Mn3Ir9Ru3Rh (space group Pm) by ML-r2SCAN meta-GGA → free-carrier plasma frequency 3.59 eV
VPd9Au2 (space group P4/mmm) by ML-r2SCAN meta-GGA → free-carrier plasma frequency 3.71 eV
LaSr2Rh2 (space group I4/mmm) by ML-r2SCAN meta-GGA → free-carrier plasma frequency 3.08 eV
LaY2Rh (space group Pnma) by ML-r2SCAN meta-GGA → free-carrier plasma frequency 1.74 eV
MgTi4AlV2Ir12 (space group Pm) by ML-r2SCAN meta-GGA → free-carrier plasma frequency 2.61 eV
Cu10Pd6Ru3Au5 (space group I4/mmm) by ML-r2SCAN meta-GGA → free-carrier plasma frequency 4.03 eV
AlZn2In2GeAu9 (space group Pc) by ML-r2SCAN meta-GGA → free-carrier plasma frequency 5.22 eV
Nb3Mn8In (space group Cm) by ML-r2SCAN meta-GGA → free-carrier plasma frequency 1.35 eV
YAuTl (space group P-62m) by ML-r2SCAN meta-GGA → free-carrier plasma frequency 3.25 eV
YMg9Ga3 (space group C2/m) by ML-r2SCAN meta-GGA → free-carrier plasma frequency 4.63 eV
Sr2GaSn (space group P21/m) by ML-r2SCAN meta-GGA → free-carrier plasma frequency 2.12 eV
Y7Mg14Bi7Pd30Au8 (space group Pmm2) by ML-r2SCAN meta-GGA → free-carrier plasma frequency 3.41 eV
Ba2Sm3Si7 (space group P-62m) by ML-r2SCAN meta-GGA → free-carrier plasma frequency 2.44 eV
Sr2Ag3As (space group R-3m) by ML-r2SCAN meta-GGA → free-carrier plasma frequency 3.47 eV
LaMg9Ag3 (space group P-42m) by ML-r2SCAN meta-GGA → free-carrier plasma frequency 3.89 eV
CaSn2YSe4 (space group P2/m) by ML-r2SCAN+rVV10 → free-carrier plasma frequency 2.74 eV
Zr3Rh2Si3 (space group Cmcm) by ML-r2SCAN meta-GGA → free-carrier plasma frequency 3.06 eV
Fe3C (space group P6322) by ML-r2SCAN meta-GGA → free-carrier plasma frequency 3.87 eV
SrCo12Ge6 (space group Amm2) by ML-r2SCAN meta-GGA → free-carrier plasma frequency 2.05 eV
Ti5Fe4Cu4Pt (space group P-3m1) by ML-r2SCAN meta-GGA → free-carrier plasma frequency 2.78 eV
Mg3Zr3Ag8Mo4 (space group F-43m) by ML-r2SCAN meta-GGA → free-carrier plasma frequency 2.52 eV
Pd18Ga11B8 (space group P4/mbm) by ML-r2SCAN meta-GGA → free-carrier plasma frequency 3.30 eV
Ca8PdN4 (space group R-3m) by ML-r2SCAN+rVV10 → free-carrier plasma frequency 1.60 eV
TiV3 (space group Cmcm) by ML-r2SCAN meta-GGA → free-carrier plasma frequency 3.35 eV